Predictions of a model fitted to DFT (not simulated directly):

ML-r²SCAN run on Ba3Ge2O7 in I4/mmm finished: predicted lowest direct bandgap including spin-orbit interaction = 1.85 eV
ML-HSE06 run on CaPtSiO5 in P-1 finished: predicted lowest direct bandgap including spin-orbit interaction = 2.54 eV